The following values are all machine-learning estimates of the named functional's results, rather than calculations or measurements. Some random noise has been added.

For substitutional phosphorus at the Rh3Se8/Si(001) interface (remark: an idealized interface), the dopant segregation energy (best interface site relative to the semiconductor interior, negative if the interface is preferred) expected from estimated r²SCAN is -0.7 eV.
The estimated r²SCAN result for the segregation energy (minimum dopant energy over interface sites minus its energy within the semiconductor) of a substitutional arsenic atom placed at the Sb-on-Si(110) interface (remark: an idealized interface) is about -0.67 eV.
Property: interfacial dopant segregation energy; system: an interstitial molybdenum atom located at the Ge(001)/Li (bcc) boundary (remark: an idealized interface); estimated r²SCAN value: -1.5 eV.
Within the estimated r²SCAN approximation, the interfacial segregation energy (energy at the preferred interface site, taking the semiconductor interior as zero) for one indium atom in place of a host Si atom in the interfacial region of YIn3/Si(001) (remark: an idealized interface) takes the value -1.48 eV.
Note that the estimated r²SCAN segregation energy (minimum dopant energy over interface sites minus its energy within the semiconductor) for lithium at an interstitial site at the buried interface of Pt2Si (ThH2 type)-covered Si(110) (remark: an idealized interface) is -0.4 eV.
Estimated r²SCAN puts the segregation energy for the Au_i defect at the interface of Mo3Ge (A15) on Si(110) (remark: an idealized interface) at -2.85 eV.
Checked the estimated r²SCAN segregation energy (final minus initial energy as the dopant leaves the semiconductor interior for the best interface site) for an extra manganese atom between lattice sites at the interface between a-TiZrO4 and Ge(001) (remark: an idealized interface; a learned potential made the glass) and got -1.4 eV.
With estimated r²SCAN, the segregation energy per dopant atom for boron at an interstitial site at the junction of a-Dy0.9Si0.1O1.55 and SiGe(001) (remark: an idealized interface; a learned potential made the glass) is -7.5 eV.
Based on estimated r²SCAN, the segregation energy for vanadium at an interstitial site at the interface of Au (fcc) on Si(110) (remark: an idealized interface) is estimated at about -1.7 eV.
The segregation energy per dopant atom obtained with estimated r²SCAN for the HfNi2Si2/Si(111) heterointerface hosting one zinc atom in place of a host Si atom (remark: an idealized interface) is about -1.23 eV.
Density functional theory with estimated r²SCAN puts the best-site segregation energy (interface minus semiconductor interior) for the silver interstitial at the plane of contact between Cr and Ge(111) (remark: an idealized interface) at -1.00 eV.
